Calculated results with some random noise added

| Compound | Symmetry | System | Theory | Migration barrier (along [1 0 1]) [eV] |
|---|---|---|---|---|
| HfO2 | P21/c | Zr on interstitial sites [+2], monoclinic | approximate r2SCAN | 2.07 |